- Al4NiDy2Si2 (space group I4/mmm, #139), (001) slab: ML-r2SCAN workfunction 2.57 eV